ML-r2SCAN shifted to the HSE06 gap predicts that BaNb$_{2}$O$_{3}$(PO$_{4}$)$_{2}$ (space group R$\bar{3}$m, No. 166) has an ordinary-ray index of refraction at a wavelength of 589 nm of 1.95.

ML-r2SCAN shifted to the HSE06 gap predicts that Li$_{5}$CoO$_{2}$Se (space group P4/mmm, No. 123) has an ordinary-ray index of refraction at a wavelength of 589 nm of 2.25.

ML-r2SCAN+U shifted to the HSE06 gap gives La$_{2}$Mo$_{2}$O$_{7}$ (space group I4$_{1}$/a, No. 88) an ordinary-ray index of refraction at a wavelength of 589 nm of 2.32.

ML-r2SCAN+U shifted to the HSE06 gap predicts that Sr$_{2}$ZrMn$_{2}$Be$_{4}$O$_{11}$ (space group P4/mmm, No. 123) has an ordinary-ray index of refraction at a wavelength of 589 nm of 2.06.

ML-r2SCAN+rVV10 shifted to the HSE06 gap predicts that NiAl$_{2}$S$_{4}$ (space group R$\bar{3}$m, No. 166) has an ordinary-ray index of refraction at a wavelength of 589 nm of 2.51.

ML-r2SCAN+U shifted to the HSE06 gap gives CrNbVO6 (space group P42nm) an ordinary-ray index of refraction at a wavelength of 589 nm of 2.71.

ML-r2SCAN+rVV10 shifted to the HSE06 gap predicts that Cs$_{6}$KRbAg$_{4}$H$_{12}$ (space group P$\bar{3}$m1, No. 164) has an ordinary-ray index of refraction at a wavelength of 589 nm of 1.90.

ML-r2SCAN+U shifted to the HSE06 gap predicts that InOCl (indium oxychloride) (space group P4/nmm, No. 129) has an ordinary-ray index of refraction at a wavelength of 589 nm of 2.00.

ML-r2SCAN+rVV10 shifted to the HSE06 gap predicts that Ag$_{2}$MgSnO$_{4}$ (space group I$\bar{4}$2m, No. 121) has an ordinary-ray index of refraction at a wavelength of 589 nm of 2.16.

ML-r2SCAN shifted to the HSE06 gap + spin-orbit coupling gives BiCu$_{2}$SbSe$_{4}$ (space group I$\bar{4}$2m, No. 121) an ordinary-ray index of refraction at a wavelength of 589 nm of 3.81.

ML-r2SCAN shifted to the HSE06 gap predicts that Cs$_{2}$AsOF$_{5}$ (space group I4mm, No. 107) has an ordinary-ray index of refraction at a wavelength of 589 nm of 1.48.

ML-r2SCAN+rVV10 shifted to the HSE06 gap gives KNaS (space group P4/nmm, No. 129) an ordinary-ray index of refraction at a wavelength of 589 nm of 1.90.

ML-r2SCAN shifted to the HSE06 gap + spin-orbit coupling predicts that SbMgBrO$_{6}$ (space group P312, No. 149) has an ordinary-ray index of refraction at a wavelength of 589 nm of 2.16.

ML-r2SCAN shifted to the HSE06 gap predicts that Na$_{2}$Ba$_{2}$TeO$_{6}$ (space group R$\bar{3}$m, No. 166) has an ordinary-ray index of refraction at a wavelength of 589 nm of 1.83.

ML-r2SCAN shifted to the HSE06 gap gives BaTa$_{2}$O$_{6}$ (barium metatantalate) (space group P$\bar{3}$1m, No. 162) an ordinary-ray index of refraction at a wavelength of 589 nm of 1.99.

ML-r2SCAN+rVV10 shifted to the HSE06 gap gives Li$_{2}$PoO$_{3}$ (space group P$\bar{3}$, No. 147) an ordinary-ray index of refraction at a wavelength of 589 nm of 2.05.